A fitted model's guesses for possibly hypothetical materials (not calculations)

According to ML-r2SCAN meta-GGA, Cs5Rb10Ag3Sb6 (R-3m) has an electronic permittivity by r2SCAN of 5.88.
According to ML-HSE06 hybrid DFT, FeIn2ScO6 (R3) has an electronic permittivity of 4.47.
According to ML-HSE06 hybrid DFT, LiRhGeO4 (I-4) has an electronic permittivity of 3.97.
At the ML-r2SCAN meta-GGA level, K12AsP3O16 (C2) shows an electronic permittivity by r2SCAN of 2.38.
At the ML-r2SCAN meta-GGA level, LuYAl2O6 (lutetium yttrium aluminum oxide) (Pmn21, orthorhombic) shows an electronic permittivity of 3.85.
At the ML-HSE06 hybrid DFT level, Ca6MoO8 (calcium molybdenum oxide) (Fm-3m, cubic) shows an electronic permittivity of 3.47.
According to ML-HSE06 hybrid DFT, C5H13NO (P21/c) has an electronic permittivity of 2.32.
At the ML-r2SCAN meta-GGA level, Rb5Al6Si2Pb2F39 (P63/mmc, hexagonal) shows an electronic permittivity by r2SCAN of 1.97.
According to ML-r2SCAN meta-GGA, Li8Ba3Sr3Hf4N12 (P2, monoclinic) has an electronic permittivity by r2SCAN of 5.58.
According to ML-r2SCAN meta-GGA, LiZnAlF6 (lithium zinc aluminum fluoride) (P-31c, trigonal) has an electronic permittivity of 2.11.
According to ML-HSE06 hybrid DFT, Sm(TeO3)Br (Pnma) has an electronic permittivity of 3.39.
According to ML-r2SCAN meta-GGA, SrMg2O3 (strontium magnesium oxide) (Immm, orthorhombic) has an electronic permittivity of 3.26.
At the ML-r2SCAN meta-GGA level, Mg3BeS4 (I-42m) shows an electronic permittivity by r2SCAN of 4.07.
According to ML-HSE06, on the structure from r²SCAN+U, ZnCrP14W3O43 (P21/c) has an electronic permittivity of 2.71.
According to ML-r2SCAN meta-GGA, Al5Sb3Se3 (Cm, monoclinic) has an electronic permittivity by r2SCAN of 7.64.
According to ML-r2SCAN meta-GGA, LiBa2ReO6 (Pbca) has an electronic permittivity by r2SCAN of 4.37.
At the ML-HSE06 hybrid DFT level, MgLa4S7 (magnesium lanthanum sulfide) (Cm, monoclinic) shows an electronic permittivity of 6.06.
At the ML-r2SCAN meta-GGA level, V2W2O11 (vanadium tungsten oxide) (R-3m, rhombohedral) shows an electronic permittivity by r2SCAN of 6.20.
According to ML-r2SCAN meta-GGA, SnSiO3 (P2/c, monoclinic) has an electronic permittivity by r2SCAN of 3.76.
According to ML-HSE06 hybrid DFT, KSiSbPbO7 (Amm2) has an electronic permittivity of 3.42.
At the ML-r2SCAN meta-GGA level, Na3GdIn3P7S25 (C2, monoclinic) shows an electronic permittivity by r2SCAN of 4.86.
According to ML-r2SCAN meta-GGA, NaLi3Sr2S4 (sodium lithium strontium sulfide) (P4/nmm, tetragonal) has an electronic permittivity by r2SCAN of 4.05.
At the ML-r2SCAN meta-GGA level, Rb4ZrS4 (rubidium zirconium sulfide) (P42/nmc, tetragonal) shows an electronic permittivity of 3.18.
According to ML-r2SCAN meta-GGA, K5Sc3Co2O10 (potassium scandium cobalt oxide) (R-3c, rhombohedral) has an electronic permittivity of 4.49.
At the ML-r2SCAN meta-GGA level, Sr4SiSnS7 (P1, triclinic) shows an electronic permittivity by r2SCAN of 5.21.
At the ML-r2SCAN meta-GGA level, CsAsO3 (P-1, triclinic) shows an electronic permittivity by r2SCAN of 2.56.
At the ML-r2SCAN meta-GGA level, LiGe2Br5 (Cm, monoclinic) shows an electronic permittivity by r2SCAN of 4.91.
At the ML-HSE06 hybrid DFT level, CoScF6 (cobalt scandium fluoride) (R-3, rhombohedral) shows an electronic permittivity of 2.45.
At the ML-HSE06, on the structure from r²SCAN+U level, NiAu3O6 (nickel gold oxide) (C2/c, monoclinic) shows an electronic permittivity of 6.73.
According to ML-HSE06 hybrid DFT, Sr4HfS3O15 (Cm, monoclinic) has an electronic permittivity of 2.69.
According to ML-HSE06 hybrid DFT, La(HCO2)3 (lanthanum formate) (R3m, rhombohedral) has an electronic permittivity of 2.75.
At the ML-HSE06 hybrid DFT level, C11H19NO (P21, monoclinic) shows an electronic permittivity of 2.45.